These calculated values have been blurred a little, so none is exact

Within approximate HSE06, S replacing a N atom paired with an extra, interstitial N atom in wurtzite AlN (remark: S_N–N_i(+4) has rearranged away from the named sites; S_N–N_i(+4) may not be converged) is found to have a defect-pair binding energy for S_N(+1) + N_i(+3) → S_N–N_i(+4) of -0.04 eV. Within approximate HSE06, a complex of Y replacing a Hf atom and a Cu_i interstitial in monoclinic HfO2 is found to have a location of ε(+1/0) above the valence band edge of 3.05 eV. Substitutional Ca on the Zr site adjacent to La substituting for Zr in m-ZrO2 was studied in approximate HSE06 (remark: the host may rearrange around Ca_Zr–La_Zr(0); the host may rearrange around Ca_Zr–La_Zr(-1)), where its CBM-referenced depth of ε(0/-1) equals 4.01 eV. C on Al's site next to Si on Al's site in α-Al2O3 was studied in approximate HSE06 (remark: C_Al–Si_Al(-2) has rearranged away from the named sites; the host may rearrange around C_Al–Si_Al(-2)), where its transition level for -1/-2 relative to the VBM equals 6 eV. Within approximate HSE06, a single B atom replacing Si and B at a site normally held by Si on neighbouring sites in orthorhombic Si2N2O (remark: the host may rearrange around B_Si–B_Si(0)) is found to have a binding energy with pair and constituents neutral of 1.7 eV. Within approximate HSE06, Al replacing a Si atom paired with an As atom occupying a Si site in 4H-SiC is found to have a charge-neutral pair binding energy of 3.94 eV. Vacancy-mediated N_O (V_O partner) carrying total charge -1 in BeO [P63mc] (wurtzite) was studied in approximate r2SCAN (remark: At the highest saddle the closed shell isn't the lowest electronic state), where its migration barrier (within the (0 0 1) plane) equals 5.35 eV. Zn on the Si sublattice next to the Ge_Si substitutional defect in silicon was studied in approximate HSE06, where its -1/-2 charge-state transition energy above the VBM equals 0.47 eV. Within approximate HSE06, the Ga_Zn-Sn_Zn pair in zincite (ZnO) is found to have an energy released by the reaction Ga_Zn(+1) + Sn_Zn(+2) → Ga_Zn–Sn_Zn(+3) of -0.99 eV. Within approximate HSE06, a Ga atom occupying a Hf site next to Sc substituting for Hf in Hf0.5Zr0.5O2 in hafnia's polar orthorhombic form, with Hf and Zr in alternate (001) planes (remark: the host may rearrange around Ga_Hf–Sc_Hf(0)) is found to have an energy lowering upon pairing, Ga_Hf(0) + Sc_Hf(0) → Ga_Hf–Sc_Hf(0) of 0.74 eV. Substitutional Al on the Ge site as a nearest neighbour of In occupying one Ge site in alpha-Ge was studied in approximate HSE06, where its defect-pair binding energy for Al_Ge(-1) + In_Ge(-1) + 2 h⁺ → Al_Ge–In_Ge(0) equals 0 eV. N occupying one O site with one Zn atom in place of a host Ga atom as its nearest neighbour in β-Ga2O3 was studied in approximate HSE06 (remark: N_O–Zn_Ga(+1) is lower with its parts further apart; N_O–Zn_Ga(+1) has rearranged away from the named sites; the host may rearrange around N_O–Zn_Ga(+1)), where its position of the +2/+1 level above the VBM equals 1.37 eV.